compound & space group & system & method & remark & result \\
\hline
TaVN$_{2}$ & #194 & - & ML-PBEsol & - & formation enthalpy -1.18 eV/atom \\
LaSc$_{2}$V$_{15}$C$_{18}$ & #51 & (111)-oriented surface & ML-RPBE & - & RPBE-calculated adsorption energy E$_{ads}$ for CH$_{3}$ 0.21 eV \\
In2SnSe4 & P-42m & Se vacancy, in the growth that favours it most & ML-r2SCAN with HSE06 band edges & further charges may be stable & formation energy with the Fermi level at midgap 1.16 eV \\
cubic Ge(100) covered by tetragonal IrO$_{2}$(100), coincidence cell 3 & - & - & ML-r2SCAN+rVV10 & this method failed a lab check & work of separation 2.52 J/m2 \\
ZnSnAsP & #24 & Sb atom occupying a Sn lattice site (Sb$_\text{Sn}$) & ML-r2SCAN with HSE06 band edges & further charges may be stable & (+1/0) charge transition level above the VBM 1.04 eV \\
LuSi/AlGaAs$_{2}$(110) metal-semiconductor junction & - & - & ML-r2SCAN & - & areal energy density of the interface -0.06 J/m2 \\
K$_{3}$In$_{3}$SnS$_{8}$ & #166 & Va$_\text{S}$ migration, ion charge: -2, path: the easiest & ML-HSE06 on a learned potential's paths & - & activation barrier for hopping 0.94 eV \\
LiMo6Se8 & R-3 & - & ML-r2SCAN & - & ω$_{p}$ 1.38 eV \\